{"formula": "La0.57Si0.43O1.715 glass", "xc": "ML-HSE06", "remark": "a learned potential made the glass", "estimated electronic gap counting tail states [eV]": 5.60}
{"formula": "Pt9ScY2", "sg": "P4/mmm", "xc": "ML-r2SCAN", "estimated band gap Eg [eV]": 0.00}
{"formula": "K3Cu2O6", "sg": "Pnnm", "xc": "ML-HSE06", "estimated band gap Eg [eV]": 1.49}
{"formula": "ZrNi2Si2–diamond (111) interface", "xc": "ML-r2SCAN with HSE06 band edges", "remark": "this method failed a lab check", "barrier height ΦBn [eV]": 4.26}
{"formula": "AgTl2Li5Br8", "sg": "P-1", "xc": "ML-r2SCAN+rVV10", "effective mass of electrons [m₀]": 0.77}
{"formula": "La7SbN5", "sg": "Cmcm", "xc": "ML-r2SCAN", "free-carrier plasma frequency [eV]": 2.17}
{"formula": "Ga5Ge25Se70 glass", "xc": "ML-HSE06", "remark": "a learned potential made the glass", "estimated band gap (tail states excluded) [eV]": 2.26}
{"formula": "GdCo5P3", "sg": "I4/m", "xc": "ML-r2SCAN", "ΔHf [eV atom⁻¹]": -0.73}
{"formula": "diindium tritelluride", "sg": "P6_1", "case": "(10-10) facet", "xc": "ML-r2SCAN+rVV10", "E_vac − E_VBM [eV]": 5.39}
{"formula": "Pt(001) on Li-ended LiAlO2(101) (γ-LiAlO2 structure)", "xc": "ML-r2SCAN+rVV10 with HSE06 band edges", "barrier height ΦBn [eV]": 3.35}
{"formula": "Si3Fe4Ni2Ge6", "sg": "I4/mmm", "xc": "ML-PBEsol", "bulk modulus [GPa]": 170}
{"formula": "C5H5VN5O3", "sg": "P-1", "case": "(001) surface, from the bulk band edges", "xc": "ML-r2SCAN+rVV10", "E_vac − E_VBM [eV]": 5.16}
{"formula": "GaAs0.75Sb0.25/In0.0625Ga0.9375As0.875P0.125 on ZnS0.8125Se0.1875(110)", "xc": "ML-HSE06 + SOC", "remark": "this method failed a lab check", "conduction band offset of the second layer with respect to the first layer [eV]": 0.14}
{"formula": "Tl2W2O7", "sg": "P-1", "xc": "ML-r2SCAN+U", "remark": "without LO-TO splitting", "ω_max(Γ) [cm^-1]": 947}
{"formula": "Sn2CdHfRb4", "sg": "C2/m", "case": "evaluated at temperature T = 300 K", "xc": "ML-r2SCAN", "monoisotopic lattice thermal conductivity [W m⁻¹ K⁻¹]": 0.47}
{"formula": "C10H14ScO12", "sg": "C2/c", "xc": "ML-HSE06", "estimated band gap Eg [eV]": 4.00}